Estimated by a model fitted to DFT

[ML-predicted r2SCAN+rVV10] cubic lanthanum(111)/cubic niobium nitride (100) stack: work of separation = 2.4 J m-2
[ML-predicted r2SCAN+rVV10] mercuric fluoride (111)/Cs2Se3(110) stack: work of separation = 0.9 J m-2